Estimates for ideal, clean interfaces

## cubic ZrC(100)/cubic C(110) junction
surrogate r2SCAN+rVV10 results
remark: this method failed a lab check: work of separation
separation work: 2.28 J/m^2